Surrogate-model predictions

Pm-3m CsPbBr3(100) on Pm-3m BaZrO3(100) by surrogate r²SCAN+rVV10 -> work of separation 1.05 J/m²
R-3m CdCN2(11-20) on F-43m ZnS(110) by surrogate r²SCAN+rVV10 -> work of separation 0.68 J/m²